Properties predicted by machine learning for materials that may not exist (not first-principles results)

According to ML-r2SCAN, CuSnO3 [R-3] has a vibrational Helmholtz energy A_vib at 298 K of 37 meV per atom.
According to ML-r2SCAN, a (001) slab of Hf4SiAs [P4/mcc, no. 124] has a mean of the two principal surface stresses (tension positive) of 1.69 N/m.